Machine-learning estimates, not calculations

## MoP₂(021)/hexagonal La(0001) junction
ML-predicted r2SCAN+rVV10 results
work of separation W_sep: 2.88 J m⁻²

## Th₂N₂Te(103)/CoAl₂O₄(110) junction
ML-predicted r2SCAN+rVV10 results
work of separation W_sep: 1.58 J m⁻²

## Ta₃AlC₂(0001)/LuIr₂(111) junction
ML-predicted r2SCAN+rVV10 results
work of separation W_sep: 5.92 J m⁻²

## SiO₂(110) [I-42d]/CuScO₂(11-22) junction
ML-predicted r2SCAN+rVV10 results
work of separation W_sep: 2.21 J m⁻²

## Fe₃Al₂Si₄(001)/Ir₄Si₅(001) junction
ML-predicted r2SCAN+rVV10 results
work of separation W_sep: 3.97 J m⁻²

## Hf(0001) on Ga2O3(010) (β-gallia structure)
ML-predicted r2SCAN+rVV10 results
remark: this method failed a lab check: a work of adhesion's change between two substrates
work of separation W_sep: 4.26 J m⁻²

## Cu(001) on NiSi(111) (MnP structure)
ML-predicted r2SCAN+rVV10 results
remark: this method has passed no lab check, and failed one on pairs that react
work of separation W_sep: 3.09 J m⁻²

## Pd₃Sn(111)/Pt₃Si(11-1) junction
ML-predicted r2SCAN+rVV10 results
work of separation W_sep: 3.33 J m⁻²

## I-42d ZnSnSb2(110) on P-4m2 CdZnTe2(100) [zincblende (110)]
ML-predicted r2SCAN+rVV10 results
work of separation W_sep: 0.99 J m⁻²

## ThP(100)/ZnGa₂Te₄(100) junction
ML-predicted r2SCAN+rVV10 results
remark: this method failed a lab check: work of separation
work of separation W_sep: 0.86 J m⁻²

## Ni(111)/FeAl₆(100) junction
ML-predicted r2SCAN+rVV10 results
work of separation W_sep: 3.63 J m⁻²

## CuInS₂(101)/CsICl₂(01-12) junction
ML-predicted r2SCAN+rVV10 results
work of separation W_sep: 0.48 J m⁻²

## RuAl(100)/Cu₂ZnSiTe₄(001) junction
ML-predicted r2SCAN+rVV10 results
remark: this method failed a lab check: work of separation
work of separation W_sep: 2.97 J m⁻²

## I4/mmm TiGa3(101) on P63mc AlN(11-20)
ML-predicted r2SCAN+rVV10 results
remark: this method failed a lab check: work of separation
work of separation W_sep: 1.75 J m⁻²

## Ti₂GaN(0001)/Al₆Ge₅(10-11) junction
ML-predicted r2SCAN+rVV10 results
remark: this method failed a lab check: work of separation
work of separation W_sep: 3.8 J m⁻²

## Ag₂MoO₄(110)/InSb(110) junction
ML-predicted r2SCAN+rVV10 results
work of separation W_sep: 0.79 J m⁻²